Formula  Space group  Method  Remark  Highest Γ-point phonon frequency [cm-1]
Mo6Ra4Ru3Se14Te2  P2/m  ML-r²SCAN+rVV10  without LO-TO splitting  322
La8Cu7O19  P-1  ML-DFT-r2SCAN  without LO-TO splitting  616
RaF2  Fm-3m  ML-DFT-r2SCAN  without LO-TO splitting  229
Ba5Ca5Si6Po4O30  C2  ML-DFT-r2SCAN  without LO-TO splitting  1032